Estimates for ideal, clean interfaces

Calculations on NbIr₃(100) on a TiB₂(10-12) substrate with ML-predicted r2SCAN+rVV10 yield a work of separation of 5.33 J/m². Calculations on P-3m1 Co2AlSi2(0001) on P-6m2 MoC(10-10) with ML-predicted r2SCAN+rVV10 yield a work of separation of 3.52 J/m². Calculations on a Na(110)/FeB-structured ZrSi(210) stack with ML-predicted r2SCAN+rVV10 (remark: this method has passed no lab check, and failed one on pairs that react) yield a work of separation of 1.06 J/m². With ML-predicted r2SCAN+rVV10, we obtain for an Ag(111)/rock salt-structured LiCl(001) stack (remark: this method failed a lab check: a work of adhesion's change between two substrates) a work of separation of 0.37 J/m². With ML-predicted r2SCAN+rVV10, we obtain for Li(110) on Sr-ended SrZrO3(010) (orthorhombic perovskite structure) (remark: this method failed a lab check: a work of adhesion's change between two substrates) a work of separation of 0.92 J/m². Calculations on Pm-3m HoRh(111) on Fm-3m SrF2(110) with ML-predicted r2SCAN+rVV10 (remark: this method failed a lab check: work of separation) yield a work of separation of 1 J/m². With ML-predicted r2SCAN+rVV10, we obtain for SrMg(100) on a TaP(101) substrate a work of separation of 2.46 J/m². Calculations on LaRh(010) on a LaPt₂(111) substrate with ML-predicted r2SCAN+rVV10 yield a work of separation of 2.08 J/m². With ML-predicted r2SCAN+rVV10, we obtain for Fm-3m ErSb(100) on P-3m1 PtS2(0001) (remark: this method failed a lab check: work of separation) a work of separation of 0.68 J/m². Calculations on Li(111) on a Ta₂Ni(110) substrate with ML-predicted r2SCAN+rVV10 yield a work of separation of 2.59 J/m². With ML-predicted r2SCAN+rVV10, we obtain for I4/mcm Co2B(110) on Pm-3m Ti3InN(100) a work of separation of 4.47 J/m². With ML-predicted r2SCAN+rVV10, we obtain for CaPtO₃(010) on a Sr₂NBr(10-14) substrate a work of separation of 2.26 J/m². Calculations on a Pt₃Sn(111)/aluminium diboride-structured YB₂(10−11) stack with ML-predicted r2SCAN+rVV10 (remark: this method has passed no lab check, and failed one on pairs that react) yield a work of separation of 3.24 J/m². With ML-predicted r2SCAN+rVV10, we obtain for δ-NbN(100) on an Ag₂SiS₃(001) substrate (remark: this method failed a lab check: work of separation) a work of separation of 0.72 J/m². Calculations on Hf₅Si₃(10-10) on a NbGa₃(001) substrate with ML-predicted r2SCAN+rVV10 yield a work of separation of 3.77 J/m². Calculations on Rh₂P(111) on an AgCuS(001) substrate with ML-predicted r2SCAN+rVV10 (remark: this method failed a lab check: work of separation) yield a work of separation of 2.1 J/m².